Approximate values from a learned model for possibly hypothetical materials (not calculations)

When tetragonal TiHfCrO₆ in P4₂nm, tetragonal is calculated with ML-r2SCAN+U, the estimated band gap is 0.43 eV.
When Sr2MgZnAs2Se in R3m is calculated with ML-DFT-r2SCAN, the K_0 is 51.1 GPa.